{"formula": "Mn3BeB8", "sg": "P-62m", "xc": "ML-r2SCAN", "estimated band gap [eV]": 0.00}
{"formula": "amorphous Si58N21Zr21 oxynitride with 20% N", "xc": "ML-r2SCAN", "remark": "a learned potential made the glass", "static dielectric constant": 8.7}
{"formula": "C21H17AsO", "sg": "P21", "case": "hydrogen vacancy diffusion, ion charge: 1, path: the easiest", "xc": "ML-r2SCAN on a learned potential's paths", "migration barrier [eV]": 0.70}
{"formula": "amorphous Al0.71Ta0.29OxNy (N/(N+O) = 0.2)", "xc": "ML-r2SCAN", "remark": "a learned potential made the glass", "estimated gap with tail states [eV]": 3.00}
{"formula": "Ni2In", "sg": "P-62c", "case": "point defect V_{Ni}^{0}, under nickel-rich conditions", "xc": "ML-r2SCAN", "formation energy [eV]": 0.29}
{"formula": "WS2", "sg": "R3m", "case": "F on S's site", "xc": "ML-r2SCAN+rVV10 with HSE06 band edges", "remark": "further charges may be stable", "transition level above valence band (+1/0) [eV]": 0.75}
{"formula": "oxygen in aluminum at 750 K", "xc": "ML-r2SCAN", "free energy of segregation to grain boundaries [eV]": -0.30}
{"formula": "Na2DyReO6", "sg": "P21/c", "xc": "ML-r2SCANh", "remark": "4f levels left out", "estimated band gap [eV]": 3.10}
{"formula": "KCl", "sg": "P63/mmc", "case": "(10-11) surface plane, from the bulk band edges", "xc": "ML-HSE06", "ionization energy [eV]": 6.87}
{"formula": "LiGdZnSiO4F2", "sg": "I41/acd", "xc": "ML-HSE06", "estimated band gap [eV]": 5.91}
{"formula": "Fe7Al", "sg": "Im-3m", "case": "(211) surface plane", "xc": "ML-r2SCAN", "work function [eV]": 4.12}
{"formula": "TiC (100)/monolayer SnS contact", "xc": "ML-r2SCAN+rVV10 with HSE06 band edges", "remark": "this method failed a lab check", "electron barrier [eV]": 1.35}